## amorphous In22Ge12Al42Se24
ML-r2SCAN+rVV10 results
remark: a learned potential made the glass
Young modulus: 61 GPa

## La8CoSn2 (R3)
ML-DFT (r2SCAN) results
ΔEf: -0.4 eV atom⁻¹

## MgSnMnO5 (Pnnm)
ML-DFT (r2SCAN) results
ΔEf: -2.1 eV atom⁻¹

## ErGa2–c-BN (001) interface
ML-r2SCAN with HSE06 band edges results
remark: this method failed a lab check; 4f levels left out
n-type Schottky barrier: 3.1 eV

## YTe–AlN (0001) interface
ML-r2SCAN with HSE06 band edges results
remark: this method failed a lab check
n-type Schottky barrier: 1.2 eV

## amorphous Ge48Si11Sb8S33 (at.%)
ML-r2SCAN with HSE06's shift results
remark: a learned potential made the glass; this method failed a lab check
estimated Tauc gap energy ET: 0.7 eV

## GaPdAu (R-3m)
ML-DFT (r2SCAN) results
ΔEf: -0.4 eV atom⁻¹

## Hf4H4BrLiN2S3 (P21/c), (001) surface plane, from the bulk band edges
ML-hybrid DFT (HSE06) results
IP: 6.5 eV

## Cl in an hcp Co matrix (T = 750 K)
ML-DFT (r2SCAN) results
grain-boundary segregation free energy ΔG_seg: -1.1 eV

## In0.375Ga0.625As0.4375Sb0.5625/In0.625Al0.375As heterostructure grown on InP(001)
ML-HSE06 with spin–orbit coupling results
remark: this method failed a lab check
band offset VBM(In0.375Ga0.625As0.4375Sb0.5625) − VBM(In0.625Al0.375As): 0.8 eV

## Fm-3m PbS(100) on F-43m GaSb(100), fit 2
ML-r2SCAN+rVV10 with HSE06 band edges results
band offset VBM(PbS) − VBM(GaSb): -0.7 eV

## H in Co at 600 K
ML-DFT (r2SCAN) results
grain-boundary segregation free energy ΔG_seg: -0.2 eV

## Ba6Mg3Pt13 (C2/m)
ML-DFT (r2SCAN) results
Drude plasma energy ħΩ_p: 2.3 eV

## BeW2CN2 (R3m), (01-12) surface plane
ML-DFT-PBEsol results
vacuum work function: 4.7 eV

## silicon diselenide (I41/acd), N substitutional on Se (N_Se)
ML-hybrid DFT (HSE06) results
remark: further charges may be stable
acceptor level (-/0) above Ev: 0.8 eV

## MgIn3Ga3Au2S11 (Ccc2), vacancy on the S sublattice (V_S)
ML-r2SCAN+rVV10 with HSE06 band edges results
remark: further charges may be stable
acceptor level (-/0) above Ev: 1.6 eV

## double-layer Mg2Al2S5
ML-r2SCAN+rVV10 results
remark: this method failed a lab check
reversible work of separation per unit interface area: 0.25 J m-2

## monolayer ZrS2 on Sn(100)
ML-r2SCAN+rVV10 results
unrelaxed work of adhesion: 0.5 J m-2

## WPtSi (Ama2)
ML-DFT (r2SCAN) results
modulus of rigidity (G): 105 GPa

## amorphous Zr49Hf40Fe11 oxide
ML-r2SCAN+rVV10 results
remark: a learned potential made the glass
Young modulus: 137 GPa

## Ag2HgSiSe4 (I-42m), (103) surface plane
an ML model of the study of adsorption in HSE06+D4 (starting from r2SCAN's structures) results
ΔE_ads(CO) at the HSE06-D4 level: -0.5 eV

## ReO3–6H-SiC (000-1) interface
ML-r2SCAN with HSE06 band edges results
remark: this method failed a lab check
n-type Schottky barrier: 1.9 eV

## PbSe (111) (Fm-3m) deposited on Sb2Se3 (100) (Pnma)
ML-r2SCAN+rVV10 with HSE06 band edges results
band offset VBM(PbSe) − VBM(Sb2Se3): 1.2 eV

## Ir3Sm on amorphous ZrO2
ML-DFT (r2SCAN) results
remark: a learned potential made the glass
unrelaxed W_sep: 3.0 J m-2